| crystal | space group | case | method | remark | result |
|---|---|---|---|---|---|
| BC4O8Tl | #63 | - | ML-DFT-r2SCAN | - | hole effective mass 5 m_0 |
| TiIrPdGa | I-4m2 | - | ML-DFT-r2SCAN | - | E_f -0.8 eV atom⁻¹ |
| IrO2(110) contact to single-layer Bi2Te3 | - | - | ML-r2SCAN+rVV10 | - | work of adhesion W_adh for rigid separation 1.4 J/m2 |
| BO8Sr6 | #225 | - | ML-DFT-r2SCAN | - | estimated band gap 0.0 eV |
| FeAlO2 | P63/mmc | O vacancy | ML-DD-RSH-CAM | further charges may be stable | donor level (+/0) above E_v 1.1 eV |
| Ca2LiNdO6Sn | #2 | F dopant on an O site (F_O) | ML-DFT-HSE06 | further charges may be stable; 4f levels left out | donor level (+/0) above E_v 4.6 eV |
| film of Nb0.8Y0.2O2.3 on InGaAs2 | - | - | ML-r2SCAN with hybrid band edges | a learned potential made the glass; this method failed a lab check | conduction band offset (Nb0.8Y0.2O2.3 relative to InGaAs2) 1.7 eV |
| Al6Ge4MnO19 | #11 | - | ML-r2SCAN+U | - | E_f -2.6 eV atom⁻¹ |
| intermetallic TaPd8 | #139 | (1 0 0) slab | ML-DFT-r2SCAN | - | workfunction 4.6 eV |
| ThO2(110) (fluorite structure)/Mo(110) interface | - | - | ML-r2SCAN+rVV10 with HSE06 band edges | - | Schottky barrier to the conduction band 2.2 eV |
| calcium zirconium titanium hydride (Ca6Zr2TiH24) | #13 | - | ML-DFT-r2SCAN | - | estimated band gap 2.1 eV |
| MgVHg | Pnma | (101) surface | ML-DFT-r2SCAN | - | workfunction 3.8 eV |
| RbSH (rubidium hydrogen sulfide) | #11 | - | ML-DFT-HSE06 | - | high-frequency dielectric constant 2.7 |
| amorphous Nb17.4Ti9.1Zr4O69.6 | - | - | ML-DFT-r2SCAN | a learned potential made the glass | low-frequency dielectric constant 26 |
| Co3Ru | P-6m2 | (0001) surface | ML-RPBE | - | E_ad of S using RPBE -1.9 eV |
| Si0.125Ge0.875/Al0.0625Ga0.9375P on ZnSe(001) | - | - | ML-HSE06 + spin-orbit coupling | this method failed a lab check | band offset CBM(Al0.0625Ga0.9375P) − CBM(Si0.125Ge0.875) 0.0 eV |
| Rb8UBi2Se15S6 | C2/m | - | ML-r2SCAN+rVV10 | - | hole effective mass 8 m_0 |
| Ag2BrF·H2O | #4 | - | ML-r2SCAN and r2SCAN+rVV10 | - | static dielectric constant 9 |
| rubidium beryllium chloride (Rb2BeCl4) | #62 | - | ML-DFT-PBEsol | - | shear modulus G 8 GPa |
| β-Al0.25In0.5Ga1.25O3/β-Al1.5In0.5O3 interface grown on β-AlGaO3(001) | - | - | an ML model of a dielectric-dependent hybrid + spin-orbit coupling | this method failed a lab check | band offset VBM(β-Al0.25In0.5Ga1.25O3) − VBM(β-Al1.5In0.5O3) 0.5 eV |
| GeLi2MgTe4 | #121 | - | ML-rev-vdW-DF2 | - | estimated band gap 0.6 eV |
| HfSiS contact to single-layer SnSe2 | - | - | ML-r2SCAN+rVV10 with HSE06 band edges | this method failed a lab check | Schottky barrier to the conduction band 0.2 eV |
| intermetallic Mg5Rh4Al2 | #139 | (0 0 1) slab | ML-DFT-r2SCAN | - | adsorption energy E_ads of Cl at the r2SCAN level -2.1 eV |
| intermetallic NiPb2 | #140 | (1 1 0) slab | ML-DFT-r2SCAN | - | workfunction 4.0 eV |